Wherever a method is named below, the value is a machine-learned estimate of what it would give, not a calculation or measurement. Some random noise has been added.

The estimated r2SCAN prediction for the dopant segregation energy of a single Pd interstitial at the junction of Nb2Se and Si(001) (remark: an idealized interface) is about -0.8 eV.
The entry for an interstitial Ta atom sitting between the TiAl film and the SiGe(110) surface (remark: an idealized interface) records the estimated r2SCAN bulk-to-interface segregation energy as -2.08 eV.
In this work, the bulk-to-interface segregation energy for substitutional B sitting between the Zr5Ge3 film and the Si(111) surface (remark: an idealized interface) at the estimated r2SCAN level is -1.1 eV.
Our estimated r2SCAN estimate of the solute segregation energy (energy with the dopant at its preferred interface site less that with it in the semiconductor) for one In atom in place of a host Si atom placed at the Ni-on-SiGe(110) interface (remark: an idealized interface) is -0.7 eV.
For a single In atom replacing Si sitting between the Ca5Ge3 film and the Si(110) surface (remark: an idealized interface), the best-site segregation energy expected from estimated r2SCAN is -1.23 eV.
In estimated r2SCAN, the interfacial dopant segregation energy associated with an interstitial H atom placed at the Ta-on-Si(110) interface (remark: an idealized interface) is -1.3 eV.
Next is substitutional N on the Si site sitting between the AuSn film and the Si(001) surface (remark: an idealized interface), where estimated r2SCAN puts the segregation energy (minimum dopant energy over interface sites minus its energy within the semiconductor) at -2.2 eV.
[estimated r2SCAN] The minimum segregation energy (interface minus semiconductor interior, at the most favourable site) for the Co_i defect at the interface that SiGe(001) forms with Sc3Si5 (AlB2 type with ordered vacancies) (remark: an idealized interface) is -2.85 eV.
Estimated r2SCAN puts the best-site segregation energy (interface minus semiconductor interior) for the Se-on-Si substitution at the Si(110) face beneath a layer of Yb (remark: an idealized interface) at about -2.63 eV.
Here the segregation energy (best interface site versus semiconductor bulk, negative values favour pile-up) for an interstitial Cr atom at the plane of contact between amorphous Al0.6Ti0.4O1.7 and Si(001) (remark: an idealized interface; a learned potential made the glass) is given by estimated r2SCAN as 0.4 eV.
